Calculated results with some random noise added

approximate HSE06 run on tetragonal hafnium(IV) silicate (HfSiO4) (#141), V_Hf defect (remark: v_Hf(-4) may not be converged) finished: transition level above valence band (-2/-4) = 2.16 eV
approximate HSE06 run on cubic yttrium sesquioxide (#206), N_O–H_i pair finished: transition level above valence band (+4/+3) = 0.75 eV
approximate HSE06 run on fluorite calcium difluoride, Na_Ca defect finished: transition level above valence band (0/-1) = 1.28 eV
approximate HSE06 run on β-gallium sesquioxide (#12), C_O–F_O pair (remark: the host may rearrange around C_O–F_O(+3)) finished: transition level above valence band (+3/+1) = 2.24 eV
approximate HSE06 run on sinoite (disilicon dinitride oxide), O_N–V_N pair (remark: O_N–v_N(-4) may not be converged; at or just beyond a band edge in HSE06) finished: transition level above valence band (-2/-4) = 6.81 eV
approximate HSE06 run on zinc-blende gallium monophosphide, V_P–H_i pair (remark: v_P–H_i can rearrange into a lower defect) finished: transition level above valence band (0/-1) = 1.48 eV
approximate HSE06 run on wurtzite zinc monoxide (#186), Cu_Zn–N_O pair finished: transition level above valence band (0/-1) = 1.78 eV
approximate HSE06 run on wurtzite aluminium nitride (#186), Ca_Al–Sc_Al pair finished: transition level above valence band (+1/0) = 0.1 eV
approximate HSE06 run on zinc-blende CdTe (F-43m), vacancy of Te next to a vacancy of Te finished: transition level above valence band (+4/+2) = 0.59 eV
approximate HSE06 run on HfZrO4 (Pc), C on O's site next to La on Zr's site, an ordered alloy finished: transition level above valence band (+1/0) = 3.23 eV
approximate HSE06 run on monoclinic ZrO2 (P21/c), C on O's site next to Ge on Zr's site (remark: some electrons of C_O–Ge_Zr(-4) may be the host's own) finished: transition level above valence band (-2/-4) = 4.83 eV
approximate HSE06 run on bixbyite diindium trioxide, N_O–Sn_In pair (remark: N_O–Sn_In(+5) has rearranged away from the named sites; the host may rearrange around N_O–Sn_In(+5); N_O–Sn_In(+5) may not be converged; the host may rearrange around N_O–Sn_In(+3)) finished: transition level above valence band (+5/+3) = 0.81 eV
approximate HSE06 run on monoclinic HfO2 (P21/c), Al on Hf's site next to interstitial H finished: transition level above valence band (0/-2) = 4.36 eV
approximate HSE06 run on 4H-SiC (P63mc), Ti on Si's site next to a vacancy of Si (remark: Ti_Si–v_Si(+1) can rearrange into a lower defect; Ti_Si–v_Si(0) can rearrange into a lower defect; Ti_Si–v_Si can rearrange into a lower defect) finished: transition level above valence band (+1/0) = 0.09 eV
approximate HSE06 run on zinc-blende Si0.5Ge0.5 (#216), V_Si–O_i pair, ordered alloy phase (remark: v_Si–O_i(0) can rearrange into a lower defect; v_Si–O_i(-1) can rearrange into a lower defect) finished: transition level above valence band (0/-1) = 0.17 eV
approximate HSE06 run on beta-trisilicon tetranitride, V_Si–H_i pair (remark: the host may rearrange around v_Si–H_i(-1)) finished: transition level above valence band (-1/-3) = 2.34 eV
approximate HSE06 run on cubic carbon (C) (#227), Al_C–As_C pair finished: transition level above valence band (+2/+1) = 0.22 eV
approximate HSE06 run on rutile tin(IV) oxide, N_O–Zn_Sn pair finished: transition level above valence band (+2/0) = 2 eV
approximate HSE06 run on wurtzite GaN (P63mc), Al on Ga's site next to interstitial N finished: transition level above valence band (0/-1) = 2.15 eV
approximate HSE06 run on α-aluminum(III) oxide, F_O–H_i pair finished: transition level above valence band (0/-2) = 7.51 eV
approximate HSE06 run on quartz (silicon(IV) oxide) (#154), H_i–O_i pair (remark: H_i–O_i(-3) may not be converged; at or just beyond a band edge in HSE06) finished: transition level above valence band (-1/-3) = 7.92 eV
approximate HSE06 run on diamond cubic Si (Fd-3m), Te on Si's site next to Te on Si's site finished: transition level above valence band (+2/+1) = 0.62 eV
approximate HSE06 run on zinc-blende boron nitride, Mg_B–V_B pair (remark: Mg_B–v_B(+1) can rearrange into a lower defect; the host may rearrange around Mg_B–v_B(+1); Mg_B–v_B(0) can rearrange into a lower defect; Mg_B–v_B can rearrange into a lower defect) finished: transition level above valence band (+1/0) = -0.23 eV
approximate HSE06 run on zinc-blende gallium monoarsenide, Ga_As–S_As pair finished: transition level above valence band (+1/0) = -0.15 eV